Q: What does ML-HSE06+SOC give for the InSb/In₀.₁₈₇₅Al₀.₈₁₂₅As₀.₃₇₅Sb₀.₆₂₅ heterojunction, pseudomorphic on Al₀.₃₇₅Ga₀.₆₂₅Sb(110) (remark: this method failed a lab check)?
A: The conduction band offset ΔEc (positive if lower in InSb) is 0.48 eV.

Task: estimate the ML-HSE06+SOC result for the In₀.₁₂₅Al₀.₈₇₅As/AlAs heterojunction, pseudomorphic on Si(001) (remark: this method failed a lab check).
Answer: conduction band offset ΔEc (positive if lower in In₀.₁₂₅Al₀.₈₇₅As) -0.01 eV

Task: estimate the ML-HSE06+SOC result for the AlAs/Al₀.₅Ga₀.₅P heterojunction, pseudomorphic on GaAs(001) (remark: this method failed a lab check).
Answer: conduction band offset ΔEc (positive if lower in AlAs) -0.21 eV

Task: estimate the ML-HSE06+SOC result for the In₀.₅Ga₀.₅As₀.₉₃₇₅Sb₀.₀₆₂₅/In₀.₈₁₂₅Ga₀.₁₈₇₅As₀.₇₅P₀.₂₅ heterojunction, pseudomorphic on InP(001) (remark: this method failed a lab check).
Answer: conduction band offset ΔEc (positive if lower in In₀.₅Ga₀.₅As₀.₉₃₇₅Sb₀.₀₆₂₅) -0.01 eV

Task: estimate the ML-HSE06+SOC result for the In₀.₃₁₂₅Ga₀.₆₈₇₅As₀.₇₅Sb₀.₂₅/In₀.₈₇₅Ga₀.₁₂₅P₀.₇₅Sb₀.₂₅ heterojunction, pseudomorphic on Ge(110) (remark: this method failed a lab check).
Answer: conduction band offset ΔEc (positive if lower in In₀.₃₁₂₅Ga₀.₆₈₇₅As₀.₇₅Sb₀.₂₅) -0.10 eV

Task: estimate the ML-HSE06+SOC result for ZnO/Mg0.25Zn0.75O on In0.08Ga0.92N(0001) (remark: this method failed a lab check).
Answer: conduction band offset ΔEc (positive if lower in ZnO) 0.34 eV

Task: estimate the ML-HSE06+SOC result for the GaAs₀.₃₁₂₅Sb₀.₆₈₇₅/In₀.₉₃₇₅Al₀.₀₆₂₅As heterojunction, pseudomorphic on GaAs(001) (remark: this method failed a lab check).
Answer: conduction band offset ΔEc (positive if lower in GaAs₀.₃₁₂₅Sb₀.₆₈₇₅) -0.68 eV

Task: estimate the ML-HSE06+SOC result for Ge/Al0.375Ga0.625As on Si0.75Ge0.25(001) (remark: this method failed a lab check).
Answer: conduction band offset ΔEc (positive if lower in Ge) 0.08 eV

Task: estimate the ML-HSE06+SOC result for the In₀.₂₅Al₀.₇₅As/In₀.₆₂₅Al₀.₂₅Ga₀.₁₂₅As₀.₂₅P₀.₇₅ heterojunction, pseudomorphic on Al₀.₇₅Ga₀.₂₅As(001) (remark: this method failed a lab check).
Answer: conduction band offset ΔEc (positive if lower in In₀.₂₅Al₀.₇₅As) -0.11 eV

Task: estimate the ML-HSE06+SOC result for the In₀.₃₇₅Ga₀.₆₂₅As₀.₈₁₂₅Sb₀.₁₈₇₅/Zn₀.₃₁₂₅Cd₀.₆₈₇₅Se heterojunction, pseudomorphic on GaAs(001) (remark: this method failed a lab check).
Answer: conduction band offset ΔEc (positive if lower in In₀.₃₇₅Ga₀.₆₂₅As₀.₈₁₂₅Sb₀.₁₈₇₅) -0.13 eV

Q: What does ML-HSE06+SOC give for the Ge/Si₀.₃₇₅Ge₀.₆₂₅ heterojunction, pseudomorphic on GaAs(001) (remark: this method failed a lab check)?
A: The conduction band offset ΔEc (positive if lower in Ge) is -0.14 eV.

Task: estimate the ML-HSE06+SOC result for the In₀.₁₈₇₅Al₀.₆₂₅Ga₀.₁₈₇₅As₀.₂₅Sb₀.₇₅/In₀.₃₁₂₅Ga₀.₆₈₇₅As₀.₃₁₂₅Sb₀.₆₈₇₅ heterojunction, pseudomorphic on InAs(001) (remark: this method failed a lab check).
Answer: conduction band offset ΔEc (positive if lower in In₀.₁₈₇₅Al₀.₆₂₅Ga₀.₁₈₇₅As₀.₂₅Sb₀.₇₅) -0.73 eV

Q: What does ML-HSE06+SOC give for the In₀.₂₅Al₀.₇₅As₀.₆₂₅Sb₀.₃₇₅/In₀.₃₁₂₅Al₀.₅Ga₀.₁₈₇₅As heterojunction, pseudomorphic on GaAs(001) (remark: this method failed a lab check)?
A: The conduction band offset ΔEc (positive if lower in In₀.₂₅Al₀.₇₅As₀.₆₂₅Sb₀.₃₇₅) is 0.05 eV.

Q: What does ML-HSE06+SOC give for the Si₀.₆₈₇₅Ge₀.₁₈₇₅Sn₀.₁₂₅/Ge heterojunction, pseudomorphic on Si₀.₈₇₅Ge₀.₁₂₅(001) (remark: this method failed a lab check)?
A: The conduction band offset ΔEc (positive if lower in Si₀.₆₈₇₅Ge₀.₁₈₇₅Sn₀.₁₂₅) is 0.35 eV.

Task: estimate the ML-HSE06+SOC result for the In₀.₁₂₅Al₀.₈₇₅P/AlAs₀.₅P₀.₅ heterojunction, pseudomorphic on AlP(001) (remark: this method failed a lab check).
Answer: conduction band offset ΔEc (positive if lower in In₀.₁₂₅Al₀.₈₇₅P) 0.00 eV

Q: What does ML-HSE06+SOC give for the In₀.₁₂₅Al₀.₅Ga₀.₃₇₅As₀.₅₆₂₅P₀.₄₃₇₅/In₀.₂₅Al₀.₆₈₇₅Ga₀.₀₆₂₅As heterojunction, pseudomorphic on GaAs(001) (remark: this method failed a lab check)?
A: The conduction band offset ΔEc (positive if lower in In₀.₁₂₅Al₀.₅Ga₀.₃₇₅As₀.₅₆₂₅P₀.₄₃₇₅) is 0.00 eV.

Task: estimate the ML-HSE06+SOC result for the In₀.₁₂₅Al₀.₃₇₅Ga₀.₅P/In₀.₀₆₂₅Ga₀.₉₃₇₅P heterojunction, pseudomorphic on GaAs(001) (remark: this method failed a lab check).
Answer: conduction band offset ΔEc (positive if lower in In₀.₁₂₅Al₀.₃₇₅Ga₀.₅P) 0.05 eV

Task: estimate the ML-HSE06+SOC result for the Hg₀.₆₈₇₅Zn₀.₃₁₂₅S₀.₁₈₇₅Se₀.₈₁₂₅/AlAs₀.₁₂₅Sb₀.₈₇₅ heterojunction, pseudomorphic on CdTe(001) (remark: this method failed a lab check).
Answer: conduction band offset ΔEc (positive if lower in Hg₀.₆₈₇₅Zn₀.₃₁₂₅S₀.₁₈₇₅Se₀.₈₁₂₅) 1.50 eV

Q: What does ML-HSE06+SOC give for the In₀.₁₈₇₅Ga₀.₈₁₂₅As₀.₂₅Sb₀.₇₅/Al₀.₈₇₅Ga₀.₁₂₅As₀.₃₁₂₅Sb₀.₆₈₇₅ heterojunction, pseudomorphic on InAs₀.₇₅P₀.₂₅(001) (remark: this method failed a lab check)?
A: The conduction band offset ΔEc (positive if lower in In₀.₁₈₇₅Ga₀.₈₁₂₅As₀.₂₅Sb₀.₇₅) is 0.57 eV.

Task: estimate the ML-HSE06+SOC result for the InAs₀.₇₅P₀.₂₅/In₀.₉₃₇₅Al₀.₀₆₂₅As₀.₆₂₅P₀.₃₇₅ heterojunction, pseudomorphic on In₀.₇₅Al₀.₂₅As(110) (remark: this method failed a lab check).
Answer: conduction band offset ΔEc (positive if lower in InAs₀.₇₅P₀.₂₅) 0.10 eV

Q: What does ML-HSE06+SOC give for Hg0.625Zn0.375S/Si0.6875Ge0.3125 on Si(001) (remark: this method failed a lab check)?
A: The conduction band offset ΔEc (positive if lower in Hg₀.₆₂₅Zn₀.₃₇₅S) is 0.67 eV.

Task: estimate the ML-HSE06+SOC result for the Al₀.₀₆₂₅Ga₀.₉₃₇₅As/GaSb heterojunction, pseudomorphic on GaSb(001) (remark: this method failed a lab check).
Answer: conduction band offset ΔEc (positive if lower in Al₀.₀₆₂₅Ga₀.₉₃₇₅As) 0.72 eV

Task: estimate the ML-HSE06+SOC result for Al0.75Ga0.25As0.5625P0.4375/Si0.84375Ge0.15625 on InP(110) (remark: this method failed a lab check).
Answer: conduction band offset ΔEc (positive if lower in Al₀.₇₅Ga₀.₂₅As₀.₅₆₂₅P₀.₄₃₇₅) -0.48 eV

Task: estimate the ML-HSE06+SOC result for the Al₀.₄₃₇₅Ga₀.₅₆₂₅As/MgS₀.₂₅Se₀.₇₅ heterojunction, pseudomorphic on GaAs(001) (remark: this method failed a lab check).
Answer: conduction band offset ΔEc (positive if lower in Al₀.₄₃₇₅Ga₀.₅₆₂₅As) -0.11 eV

Q: What does ML-HSE06+SOC give for the GaAs/Al₀.₅Ga₀.₅As₀.₈₇₅Sb₀.₁₂₅ heterojunction, pseudomorphic on GaAs(001) (remark: this method failed a lab check)?
A: The conduction band offset ΔEc (positive if lower in GaAs) is 0.31 eV.

Task: estimate the ML-HSE06+SOC result for the Al₀.₆₂₅Ga₀.₃₇₅Sb/Al₀.₆₈₇₅Ga₀.₃₁₂₅As₀.₃₁₂₅Sb₀.₆₈₇₅ heterojunction, pseudomorphic on GaSb(001) (remark: this method failed a lab check).
Answer: conduction band offset ΔEc (positive if lower in Al₀.₆₂₅Ga₀.₃₇₅Sb) -0.16 eV

Task: estimate the ML-HSE06+SOC result for the Al₀.₁₂₅Ga₀.₈₇₅As/ZnSe heterojunction, pseudomorphic on Ge(110) (remark: this method failed a lab check).
Answer: conduction band offset ΔEc (positive if lower in Al₀.₁₂₅Ga₀.₈₇₅As) -0.04 eV

Q: What does ML-HSE06+SOC give for the Ge/Si₀.₈₇₅Ge₀.₁₂₅ heterojunction, pseudomorphic on GaAs(110) (remark: this method failed a lab check)?
A: The conduction band offset ΔEc (positive if lower in Ge) is -0.38 eV.

Task: estimate the ML-HSE06+SOC result for Si0.9375Sn0.0625/Si0.5Ge0.4375Sn0.0625 on Ge(110) (remark: this method failed a lab check).
Answer: conduction band offset ΔEc (positive if lower in Si₀.₉₃₇₅Sn₀.₀₆₂₅) 0.24 eV

Q: What does ML-HSE06+SOC give for In0.1875Ga0.8125N/In0.25Ga0.75N on Al0.9375Ga0.0625N(0001) (remark: this method failed a lab check)?
A: The conduction band offset ΔEc (positive if lower in In₀.₁₈₇₅Ga₀.₈₁₂₅N) is -0.15 eV.

Task: estimate the ML-HSE06+SOC result for In0.375Ga0.625As0.875Sb0.125/In0.25Al0.75As0.5Sb0.5 on In0.5Al0.5As(001) (remark: this method failed a lab check).
Answer: conduction band offset ΔEc (positive if lower in In₀.₃₇₅Ga₀.₆₂₅As₀.₈₇₅Sb₀.₁₂₅) 0.93 eV

Q: What does ML-HSE06+SOC give for GaAs0.1875Sb0.8125/InAs0.125P0.875 on InP(001) (remark: this method failed a lab check)?
A: The conduction band offset ΔEc (positive if lower in GaAs₀.₁₈₇₅Sb₀.₈₁₂₅) is -0.43 eV.